ML estimates for possibly hypothetical materials:

We ran an ML model of a dielectric-dependent hybrid + spin-orbit coupling on the β-(In0.25Ga0.75)2O3/β-Al0.75In0.25GaO3 interface on β-Al1.25Ga0.75O3(010) (remark: this method failed a lab check) and found that its conduction band discontinuity ΔE_c (positive if higher in β-Al0.75In0.25GaO3) is 1.12 eV.
We ran an ML model of a dielectric-dependent hybrid + spin-orbit coupling on the Ba0.5Sr0.5Zr0.75Ti0.25O3/PbZr0.5Sn0.5O3 interface on Ba0.5Pb0.5Zr0.5Ge0.5O3(001) (remark: this method failed a lab check) and found that its conduction band discontinuity ΔE_c (positive if higher in PbZr0.5Sn0.5O3) is -0.20 eV.
We ran an ML model of a dielectric-dependent hybrid + spin-orbit coupling on the AgNbO3/Y0.5Bi0.5Sc0.75Lu0.25O3 interface on LaAlO3(001) (remark: this method failed a lab check) and found that its conduction band discontinuity ΔE_c (positive if higher in Y0.5Bi0.5Sc0.75Lu0.25O3) is 2.26 eV.
We ran an ML model of a dielectric-dependent hybrid + spin-orbit coupling on β-Al1.25In0.25Ga0.5O3/β-Al0.25Ga1.75O3 on β-Ga2O3(001) (remark: this method failed a lab check) and found that its conduction band discontinuity ΔE_c (positive if higher in β-Al0.25Ga1.75O3) is -0.46 eV.
When SrHf0.5Sn0.5O3/KNbO3 on K0.5Ag0.5NbO3(001) is calculated with an ML model of a dielectric-dependent hybrid + spin-orbit coupling (remark: this method failed a lab check), the conduction band discontinuity ΔE_c (positive if higher in KNbO3) is -3.41 eV.
We ran an ML model of a dielectric-dependent hybrid + spin-orbit coupling on the SrSnO3/KTa0.5Nb0.5O3 interface on Ba0.5Pb0.5TiO3(001) (remark: this method failed a lab check) and found that its conduction band discontinuity ΔE_c (positive if higher in KTa0.5Nb0.5O3) is -0.73 eV.
When β-Al0.75In0.5Ga0.75O3/β-In0.25Ga1.75O3 on β-Al0.5Ga1.5O3(−201) is calculated with an ML model of a dielectric-dependent hybrid + spin-orbit coupling (remark: this method failed a lab check), the conduction band discontinuity ΔE_c (positive if higher in β-In0.25Ga1.75O3) is -0.21 eV.
We ran an ML model of a dielectric-dependent hybrid + spin-orbit coupling on K0.5Na0.5SbO3/KTa0.75Sb0.25O3 on NaNbO3(001) (remark: this method failed a lab check) and found that its conduction band discontinuity ΔE_c (positive if higher in KTa0.75Sb0.25O3) is 2.01 eV.
When the Ba0.5Sr0.5TiO3/K0.5Ag0.5SbO3 interface on LaAlO3(001) is calculated with an ML model of a dielectric-dependent hybrid + spin-orbit coupling (remark: this method failed a lab check), the conduction band discontinuity ΔE_c (positive if higher in K0.5Ag0.5SbO3) is -1.82 eV.
We ran an ML model of a dielectric-dependent hybrid + spin-orbit coupling on the SrSnO3/LaScO3 interface on BiScO3(001) (remark: this method failed a lab check) and found that its conduction band discontinuity ΔE_c (positive if higher in LaScO3) is 2.51 eV.
We ran an ML model of a dielectric-dependent hybrid + spin-orbit coupling on the KNbO3/Sr0.5Ca0.5Sn0.75Ge0.25O3 interface on SrTiO3(001) (remark: this method failed a lab check) and found that its conduction band discontinuity ΔE_c (positive if higher in Sr0.5Ca0.5Sn0.75Ge0.25O3) is 1.19 eV.
When Sr0.5Ca0.5TiO3/Sr0.5Pb0.5TiO3 on LaScO3(001) is calculated with an ML model of a dielectric-dependent hybrid + spin-orbit coupling (remark: this method failed a lab check), the conduction band discontinuity ΔE_c (positive if higher in Sr0.5Pb0.5TiO3) is -0.12 eV.
When the β-Ga2O3/β-(Al0.75Ga0.25)2O3 interface on β-Al0.75Ga1.25O3(−201) is calculated with an ML model of a dielectric-dependent hybrid + spin-orbit coupling (remark: this method failed a lab check), the conduction band discontinuity ΔE_c (positive if higher in β-Al1.5Ga0.5O3) is 1.26 eV.
When the β-(Al0.75In0.25)2O3/β-(In0.25Ga0.75)2O3 interface on β-AlIn0.25Ga0.75O3(001) is calculated with an ML model of a dielectric-dependent hybrid + spin-orbit coupling (remark: this method failed a lab check), the conduction band discontinuity ΔE_c (positive if higher in β-In0.5Ga1.5O3) is -1.14 eV.
We ran an ML model of a dielectric-dependent hybrid + spin-orbit coupling on the β-AlIn0.25Ga0.75O3/β-Al0.25In0.25Ga1.5O3 interface on β-Al1.25Ga0.75O3(010) (remark: this method failed a lab check) and found that its conduction band discontinuity ΔE_c (positive if higher in β-Al0.25In0.25Ga1.5O3) is -0.67 eV.
We ran an ML model of a dielectric-dependent hybrid + spin-orbit coupling on SrHfO3/SrZr0.5Ti0.5O3 on SrTiO3(001) (remark: this method failed a lab check) and found that its conduction band discontinuity ΔE_c (positive if higher in SrZr0.5Ti0.5O3) is -1.51 eV.